Crystal	Symmetry	Case	Theory	Remark	Result
orthorhombic BiIn$_{2}$Te$_{3}$	Immm, No. 71	(110) facet	an ML model of the study of adsorption in HSE06 (starting from r2SCAN's structures)	-	ΔE$_{ads}$(CO) at the HSE06 level 0.0 eV
ferric oxide (0001) on silica(001) [P4$_{1}$2$_{1}$2]	-	-	ML-r2SCAN+rVV10 with HSE06 band edges	-	hole barrier from the film into the substrate 1.4 eV
monoclinic TbTiBO$_{5}$	P2/c, No. 13	(100) facet, from the bulk band edges	ML-DFT-r2SCAN	4f levels left out	E$_{vac}$ − E$_{VBM}$ 6.9 eV
cubic InAs	F-43m, No. 216	Co substitutional on In	ML-r2SCAN+rVV10 with HSE06 band edges	further charges may be stable	trap level E$_{t}$ − E$_{v}$ (-1/0) 0.2 eV
Bi$_{2}$Te$_{2}$Se(0001) on cubic zinc sulfide (110)	-	-	ML-r2SCAN+rVV10 with HSE06 band edges	-	hole barrier from the film into the substrate 1.2 eV
Ca2ZrGeV2O10	P-1	-	ML-DFT-r2SCAN	-	static dielectric constant ε$_{0}$ 19
tetragonal ScTaVO$_{6}$	P4$_{2}$nm, No. 102	-	ML-r2SCAN+U	-	E$_{form}$ -3.2 eV/atom
silicon(110) contacted by Sc$_{5}$Si$_{3}$, with segregated Er	-	-	ML-r2SCAN with HSE06 band edges	this method failed a lab check; 4f levels left out	n-SBH 0.2 eV
amorphous Si71Mg18Ti11 oxynitride with 6% N	-	-	ML-DFT-r2SCAN	a learned potential made the glass	formation energy -2.8 eV/atom
monoclinic Sr$_{2}$La$_{2}$O$_{5}$	C2/m, No. 12	-	ML-r2SCANh	-	high-frequency dielectric constant 3.7
tetragonal BaSiP$_{2}$	I-42d, No. 122	(001) facet	ML-DFT-r2SCAN	-	E$_{vac}$ − E$_{VBM}$ 4.6 eV
tetragonal MgCu$_{12}$Sn$_{4}$Au$_{3}$	P4/mmm, No. 123	(211) facet	ML-DFT-r2SCAN	-	E$_{vac}$ − E$_{F}$ 4.5 eV